These calculated values have been blurred a little, so none is exact

| Compound | Space group | System | Theory | Result |
|---|---|---|---|---|
| Al2O3 | R-3c | Sc_Al–V_Al pair in the -3 charge state, corundum | approximate HSE06 | rate-limiting migration barrier (in all three dimensions) 2.2 eV |
| monoclinic HfO2 | P21/c | interstitial Li atom paired with Y occupying one Hf site at nearest-neighbour distance | approximate HSE06 | energy of the +1/0 transition above the valence band top 0.43 eV |